According to ML-DFT-r2SCAN, CsCd2Ga5Si5P12 (space group Pnma) (at 300 K) has an isotopically pure lattice thermal conductivity of 4.2 W/(m K).
At the ML-DFT-r2SCAN level, ZrRuBeSi (space group F-43m) (at 300 K) shows an isotopically pure lattice thermal conductivity of 6.6 W/(m K).
At the ML-DFT-r2SCAN level, Al2InAs3 (space group No. 9) (T/K = 300) shows an isotopically pure lattice thermal conductivity of 20.5 W/(m K).
At the ML-DFT-r2SCAN level, Bi3AlMn2Se8 (space group No. 166) (T/K = 300) shows an isotopically pure lattice thermal conductivity of 1.40 W/(m K).
At the ML-r2SCAN+rVV10 level, Li3Ge2Te6P4Se12 (space group No. 1) (T/K = 300) shows an isotopically pure lattice thermal conductivity of 0.54 W/(m K).
At the ML-DFT-r2SCAN level, Sn4AlGaCs2 (space group No. 9) (temperature: 300) shows a mean lattice thermal conductivity with one isotope of each element at 300 K by the Boltzmann equation in r2SCAN of 0.79 W/(m K).
At the ML-DFT-r2SCAN level, Ti3La4O12 (space group No. 7) (T/K = 300) shows an isotopically pure lattice thermal conductivity of 1.84 W/(m K).
At the ML-DFT-r2SCAN level, BiLaMgSrO6 (space group No. 7) (T/K = 300) shows an isotopically pure lattice thermal conductivity of 3.13 W/(m K).
According to ML-DFT-r2SCAN, SnIr2TaZrSb (space group No. 115) (T/K = 300) has an isotopically pure lattice thermal conductivity of 17.2 W/(m K).
At the ML-r2SCAN+rVV10 level, MnBa2As2 (space group No. 72) (temperature: 300) shows a mean lattice thermal conductivity with one isotope of each element at 300 K by the Boltzmann equation in r2SCAN of 1.98 W/(m K).
At the ML-r2SCAN+rVV10 level, Mg4Te3Se (space group Pm-3m) shows a mean lattice thermal conductivity with one isotope of each element at 300 K by the Boltzmann equation in r2SCAN of 3.7 W/(m K).
According to ML-DFT-r2SCAN, YAlB2O6 (space group C2/c) (at 300 K) has an isotopically pure lattice thermal conductivity of 10.1 W/(m K).
According to ML-DFT-r2SCAN, LiGdP4O12 (space group C2/c) (at 300 K) has an isotopically pure lattice thermal conductivity of 2.88 W/(m K).
At the ML-DFT-r2SCAN level, Cs2Sb4O11 (space group No. 12) shows a mean lattice thermal conductivity with one isotope of each element at 300 K by the Boltzmann equation in r2SCAN of 2.29 W/(m K).
According to ML-DFT-r2SCAN, TiGeO4 (space group P31) (at 300 K) has an isotopically pure lattice thermal conductivity of 3.23 W/(m K).
At the ML-DFT-r2SCAN level, BeMnS2 (space group No. 122) shows a mean lattice thermal conductivity with one isotope of each element at 300 K by the Boltzmann equation in r2SCAN of 20.7 W/(m K).